Approximate values from a learned model for real and hypothetical materials

- ordered Hg0.5Zn0.5S in Cm, #8: ML-r2SCAN shifted to the HSE06 gap long-wavelength refractive index 2.56
- Al2VRuRh4 in P2/c, #13: ML-r2SCAN ε_1 at 633 nm 0.9